Compound	Space group	Case	Functional	Work function [eV]
orthorhombic LiAg4Sb	Cmmm	(111) slab	ML-DFT (r2SCAN)	4.09